Output of a DFT surrogate:

crystal  functional  remark  result
amorphous Si47Al46Sc7 oxide  ML-r²SCAN  a learned potential made the glass  estimated E_gap (incl. tail states) 4.37 eV
amorphous Te-Ge-Si-As (28 at.% Ge, 14 at.% Si and 4 at.% As, balance Te)  ML-r2SCAN+D3  a learned potential made the glass  estimated band gap excluding tail states 1.07 eV